A fitted model's guesses (not first-principles results).

[ML-r²SCAN+rVV10] thorium monoselenide (100)/pentamolybdenum trisilicide (101) (remark: this method failed a lab check): work of interfacial separation = 2.48 J/m2